Machine-learning estimates, not calculations

When P42/mnm GeO2(110) with an Ibam Ba2ZnSb2(110) overlayer is calculated with ML-r2SCAN+rVV10, the work of separation is 1 J/m².
We ran ML-r2SCAN+rVV10 on Cmcm Zr3AlN(001) on Pnma CoB(001) and found that its work of separation is 3.93 J/m².
When P4/nmm PbBrF(001) with a Pm-3m TbMg(100) overlayer is calculated with ML-r2SCAN+rVV10 (remark: this method failed a lab check: work of separation), the work of separation is 2 J/m².
When P63/mmc Li3As(10-11) with a R-3m KNdS2(10-14) overlayer is calculated with ML-r2SCAN+rVV10, the work of separation is 0.83 J/m².
We ran ML-r2SCAN+rVV10 on R-3m RbSmSe2(10-14) with a Pbcn AlTaO4(010) overlayer and found that its work of separation is 0.97 J/m².
When P63mc ZnO(10-10) with a P6/mmm HfB2(0001) overlayer is calculated with ML-r2SCAN+rVV10 (remark: this method failed a lab check: work of separation), the work of separation is 3.5 J/m².
When I4/mmm Ba4Sb2O(001) with a Fm-3m LuS(100) overlayer is calculated with ML-r2SCAN+rVV10 (remark: this method failed a lab check: work of separation), the work of separation is 0.58 J/m².
When Pm-3m UO3(100) with an I4/mcm CuAl2(110) overlayer is calculated with ML-r2SCAN+rVV10 (remark: this method failed a lab check: work of separation), the work of separation is 1.95 J/m².
When I-42d CuGaSe2(101) on F-43m LiZnP(110) is calculated with ML-r2SCAN+rVV10, the work of separation is 0.67 J/m².
We ran ML-r2SCAN+rVV10 on Cmc21 Rb2Se3(110) on I4/mcm CsN3(100) and found that its work of separation is 0.38 J/m².
When P4/nmm ZrSiSe(001) with a Cmcm Nb2B3(010) overlayer is calculated with ML-r2SCAN+rVV10, the work of separation is 2 J/m².
When C2/c CaGa4O7(20-1) with a Fm-3m Au(111) overlayer is calculated with ML-r2SCAN+rVV10 (remark: this method failed a lab check: work of separation), the work of separation is 0.69 J/m².
When Fm-3m ThN(100) with an I4/mcm Ta5Si3(110) overlayer is calculated with ML-r2SCAN+rVV10, the work of separation is 2.82 J/m².
We ran ML-r2SCAN+rVV10 on I41/a SrWO4(112) with an I4/mmm Hf3Te2(001) overlayer (remark: this method failed a lab check: work of separation) and found that its work of separation is 0.44 J/m².
When I-42d MgGeP2(100) with a Pm-3m ThTe(110) overlayer is calculated with ML-r2SCAN+rVV10 (remark: this method failed a lab check: work of separation), the work of separation is 1.8 J/m².
We ran ML-r2SCAN+rVV10 on F-43m HfPdSn(100) with a Fm-3m Cu(111) overlayer (remark: this method failed a lab check: work of separation) and found that its work of separation is 2.55 J/m².
We ran ML-r2SCAN+rVV10 on Im-3m W(100) with a Fm-3m Co2FeAl(100) overlayer and found that its work of separation is 5.02 J/m².
When P-3m1 HfTe2(0001) on I4/mmm VNi3(001) is calculated with ML-r2SCAN+rVV10, the work of separation is 1.46 J/m².
When Pnma TcP3(100) with a Fm-3m HfO2(111) overlayer is calculated with ML-r2SCAN+rVV10, the work of separation is 0.91 J/m².
We ran ML-r2SCAN+rVV10 on Pnma Ir2Si(001) with a P63/mmc Ti2InN(0001) overlayer and found that its work of separation is 5.56 J/m².
We ran ML-r2SCAN+rVV10 on CoAl(110) on LaScO3(001) (orthorhombic perovskite structure) (remark: this method failed a lab check: a work of adhesion's change between two substrates) and found that its work of separation is 1.56 J/m².
We ran ML-r2SCAN+rVV10 on P63/mmc NiSb(0001) with a Pm-3m HoRh(110) overlayer and found that its work of separation is 3.13 J/m².
We ran ML-r2SCAN+rVV10 on F-43m AlSb(110) with a Pnma IrSi(010) overlayer (remark: this method failed a lab check: work of separation) and found that its work of separation is 1.98 J/m².
When P63/mcm Sc5Ge3(0001) on R-3 MgTiO3(0001) is calculated with ML-r2SCAN+rVV10 (remark: this method failed a lab check: work of separation), the work of separation is 1.98 J/m².